film of Ti2AlN (0001) on La2Zr2O7 (110) | ML-r2SCAN+rVV10 with HSE06 band edges (remark: this method failed a lab check) | electron barrier 1.41 eV